Values estimated by a neural network for real and hypothetical materials (not first-principles results).

crystal; symmetry; theory; average imaginary part of the interband relative permittivity (800–2500 nm)
Mo₃V₉AlMn₆; P4/mmm, No. 123; ML-r²SCAN; 46
IrRhY; Imma, No. 74; ML-r²SCAN; 61